Machine-learned estimates follow: all values approximate what the named method would give, and none is a calculation or measurement. Some random noise has been added.

Our surrogate r2SCAN estimate of the dopant segregation energy (positive if the dopant prefers the semiconductor interior to every interface site) for one Pt atom in an interstitial position at the plane of contact between amorphous Ta0.7La0.3O2.2 and Si(001) (remark: an idealized interface; a learned potential made the glass) is about -0.6 eV.
Using surrogate r2SCAN, we find that the relaxed work of separation for HfSiO4(100) (zircon structure) covered first with H at an areal density of 2.6 nm^-2 and then with Ni(111) (remark: not checked against measurements) is 0.7 J/m2.
Within surrogate HSE06, the interstitial detachment energy (cost of moving the added interstitial far from the cluster, all species neutral) for the Zr_i defect added to a dopant-vacancy complex of composition Te3V in germanium comes to 2.0 eV.
If surrogate r2SCAN is used for one W atom in an interstitial position at the interface between LaGe and Ge(110) (remark: an idealized interface), the resulting interfacial dopant segregation energy is -3.6 eV.
